Approximate values from a learned model for known or invented materials (not simulated directly)

[ML-HSE06 + spin-orbit coupling] Si1−xGex (x = 0.21875)/Si1−xGex (x = 0.125) heterostructure on a (110) Ge substrate (remark: this method failed a lab check): electron barrier from the first layer into the second = -0.06 eV
[ML-DFT (r2SCAN)] Cu5ZnAl6 [P2/m]: bulk modulus = 125 GPa
[an ML model of a dielectric-dependent hybrid + spin-orbit coupling] β-Al0.25Ga1.75O3/β-AlScO3 on β-Al0.75In0.5Ga0.75O3(001) (remark: this method failed a lab check): electron barrier from the first layer into the second = 1.45 eV
[ML-DFT (r2SCAN)] amorphous Co–Fe–Nb (47 at.% Co, 30 at.% Fe and 23 at.% Nb) (remark: a learned potential made the glass): formation energy = 0.08 eV/atom